ML-r2SCAN+rVV10 with HSE06 band edges gives Sr(111) on NaF(001) (rock salt structure) a φ_Bn of 1.5 eV.
ML-r2SCAN+rVV10 with HSE06 band edges predicts that Nb(110) on a fluorite-type CeO2(111) substrate has a φ_Bn of 0.7 eV.
ML-r2SCAN+rVV10 with HSE06 band edges predicts that Ag(111) on a scheelite-type CaMoO4(001) substrate has a φ_Bn of 0.6 eV.
ML-r2SCAN+rVV10 with HSE06 band edges gives In(101) on a rock salt-type KCl(001) substrate a φ_Bn of 2.7 eV.
ML-r2SCAN+rVV10 with HSE06 band edges gives Ta(110) on a X1 oxyorthosilicate-type La2SiO5(−101) substrate a φ_Bn of 2.0 eV.
ML-r2SCAN+rVV10 with HSE06 band edges predicts that Cu3Au(111) on a β-NaFeO2-type LiGaO2(100) substrate has a φ_Bn of 2.0 eV.
ML-r2SCAN+rVV10 with HSE06 band edges gives Zn(0001) on a La-terminated X1 oxyorthosilicate-type La2SiO5(010) substrate a φ_Bn of 2.3 eV.
ML-r2SCAN+rVV10 with HSE06 band edges predicts that Zn(0001) on ThO2(111) (fluorite structure) has a φ_Bn of 2.4 eV.
ML-r2SCAN+rVV10 with HSE06 band edges predicts that Pd(001) on a lithiophosphate-type Li3PO4(110) substrate has a φ_Bn of 5.0 eV.
ML-r2SCAN+rVV10 with HSE06 band edges gives CoAl(110) on ZnGa2O4(001) (spinel structure) a φ_Bn of 0.7 eV.
ML-r2SCAN+rVV10 with HSE06 band edges gives Ir(111) on a rock salt-type NaF(001) substrate a φ_Bn of 5.0 eV.
ML-r2SCAN+rVV10 with HSE06 band edges predicts that Au(111) on a GeO2(100) (rutile type) substrate has a φ_Bn of -0.1 eV.